Machine-learning estimates, not calculations

When substitutional Te on the C site and S substituting for C side by side in C (Fd-3m) is calculated with surrogate HSE06 (remark: shallow levels aren't counted), the +3/+2 level, VBM-referenced is 0.1 eV.

We ran ML-estimated HSE06 on S on O's site next to W on Hf's site in polar orthorhombic HfO2 (Pca21) (remark: shallow levels aren't counted) and found that its E(+6/+4) − E_VBM is 1.05 eV.

When the Zr_Mg-Zr_Mg complex in periclase (MgO) is calculated with ML-HSE06 (remark: shallow levels aren't counted), the transition level above valence band (+4/+3) is 3.73 eV.

When the K interstitial directly beside a single O interstitial in bixbyite In2O3 is calculated with estimated HSE06 (remark: shallow levels aren't counted), the ε(+2/+1) − E_V is 0.56 eV.

When a nearest-neighbor pair of Si on the Sr site and Al replacing a Ti atom in tetragonal SrTiO3 (I4/mcm) is calculated with estimated HSE06 (remark: shallow levels aren't counted), the ε(+3/+1) above the valence band maximum is 0.46 eV.

When an extra, interstitial Cu atom beside the N vacancy in cubic BN is calculated with estimated HSE06 (remark: shallow levels aren't counted), the energy of the -1/-2 transition above the valence band top is 5.55 eV.

We ran estimated HSE06 on substitutional Li on the Zr sublattice paired with Ta in place of one Zr atom in ZrSiO4 (I41/amd) (remark: shallow levels aren't counted) and found that its (-2/-3) level measured from the valence band maximum is 5.97 eV.

When substitutional P on the Si sublattice paired with a C vacancy in 3C-SiC is calculated with estimated HSE06 (remark: shallow levels aren't counted), the +2/+1 charge-state transition energy above the VBM is 1.04 eV.

When the 1NN complex of the V_Se defect with As occupying one Zn site in zinc-blende ZnSe is calculated with ML-HSE06 (remark: shallow levels aren't counted), the +1/-1 charge-state transition energy above the VBM is 1.64 eV.

We ran ML-HSE06 on a complex of sulfur substituting for oxygen and tungsten in place of one lanthanum atom in rhombohedral LaAlO3 (remark: shallow levels aren't counted) and found that its E(+5/+3) − E_VBM is 1.15 eV.

When a Be atom occupying a Zr site next to C at an O site in m-ZrO2 is calculated with estimated HSE06 (remark: shallow levels aren't counted), the energy of the +4/+2 transition above the valence band top is 2.54 eV.

When the Ca_Si-Si_i complex in α-quartz SiO2 is calculated with estimated HSE06 (remark: shallow levels aren't counted), the 0/-1 charge-state transition energy above the VBM is 5.34 eV.

When substitutional Cd on the W site directly beside a single Ti atom replacing W in bulk 2H-WS2 is calculated with ML-HSE06 (remark: shallow levels aren't counted), the transition level for -1/-2 relative to the VBM is 0.75 eV.

We ran ML-HSE06 on Mn on Al's site next to Mn on Al's site in w-AlN (remark: shallow levels aren't counted) and found that its thermodynamic -1/-2 level above the valence band is 3.06 eV.

When the Si_Y-Zn_Y pair in cubic Y2O3 (Ia-3) is calculated with ML-HSE06 (remark: shallow levels aren't counted), the 0/-2 ionization level above the VBM is 4.84 eV.

We ran ML-estimated HSE06 on a complex of substitutional Mg on the Ga sublattice and a Co atom at an interstitial site in β-Ga2O3 (remark: shallow levels aren't counted) and found that its location of ε(+2/+1) above the valence band edge is 0.32 eV.

We ran ML-estimated HSE06 on one Y atom in place of a host Hf atom next to the Fe-on-Zr substitution in HfZrO4 (Pc) (an ordered alloy) (remark: shallow levels aren't counted) and found that its (+1/0) level measured from the valence band maximum is 0.68 eV.

We ran estimated HSE06 on the Al_Si-Na_i complex in beta-Si3N4 (P63/m) (remark: shallow levels aren't counted) and found that its position of the 0/-2 level above the VBM is 5.33 eV.

We ran surrogate HSE06 on the first-neighbour pair formed by Fe at a site normally held by Ga and an interstitial Ga atom in wurtzite GaN (P63mc) (remark: shallow levels aren't counted) and found that its E(+3/+2) − E_VBM is 0.6 eV.

We ran ML-predicted HSE06 on Ge on Ga's site next to Re on Ga's site in zinc-blende GaAs (F-43m) (remark: shallow levels aren't counted) and found that its +2/+1 ionization level above the VBM is 0.36 eV.

We ran surrogate HSE06 on a complex of an Al atom occupying a W site and S substituting for Se in 2H-WSe2 (remark: shallow levels aren't counted) and found that its -2/-3 thermodynamic level (from VBM) is 1.03 eV.

When the nearest-neighbour configuration of the Li_Al substitutional defect and one Ca atom in place of a host Al atom in α-Al2O3 is calculated with surrogate HSE06 (remark: shallow levels aren't counted), the transition level above valence band (-2/-3) is 2.53 eV.

We ran ML-HSE06 on substitutional selenium on the silicon sublattice next to tin at a germanium site in SiGe, ordered as zinc blende (the real alloy is random) (remark: shallow levels aren't counted) and found that its location of ε(+1/0) above the valence band edge is 0.72 eV.

When Mg at a site normally held by Ga paired with Sr at a site normally held by In at nearest-neighbour distance in crystalline InGaZnO4, with Ga and Zn ordered in rows is calculated with surrogate HSE06 (remark: shallow levels aren't counted), the 0/-1 charge-state transition energy above the VBM is 0.58 eV.